Output of a DFT surrogate:

[ML-r2SCAN meta-GGA] Y4N2S3 (C2/m), at 300 K: phonon thermal conductivity = 9.5 W/mK
[ML-r2SCAN meta-GGA] LiAlS2 (Pna2_1), 300 K: phonon thermal conductivity = 15.1 W/mK
[ML-r2SCAN meta-GGA] Zn2GaTaN4 (Pmn21), at 300 K: phonon thermal conductivity = 43 W/mK
[ML-r²SCAN+rVV10] Mn6Cd2Si3Te14 (P31m), 300 K: phonon thermal conductivity = 1.13 W/mK
[ML-r²SCAN+rVV10] LaY3S6 (P21/m), at 300 K: phonon thermal conductivity = 3.6 W/mK
[ML-r²SCAN+U] LaCoUO6 (P312), at 300 K: phonon thermal conductivity = 5.1 W/mK
[ML-r2SCAN meta-GGA] Ca4PtO6 (R-3c), 300 K: phonon thermal conductivity = 3.9 W/mK
[ML-r²SCAN+rVV10] Sr2MnZrSe5 (Cmc2_1), 300 K: phonon thermal conductivity = 1.04 W/mK